These calculated values have been blurred a little, so none is exact

At the approximate HSE06 level, Al on Si's site next to a vacancy of Si in 4H-SiC (remark: Al_Si–v_Si can rearrange into a lower defect) shows a ε(-2/-3) referenced to the valence band edge of 3 eV.